Surrogate-model predictions

Within estimated r2SCAN+rVV10, Mo₂C (101) on a NbRu (101) substrate is found to have a work of separation (WoS) of 4.72 J m⁻².
Within estimated r2SCAN+rVV10, Ti₂InN (0001) on a TiSi₂ (001) [Fddd] substrate is found to have a work of separation (WoS) of 4.33 J m⁻².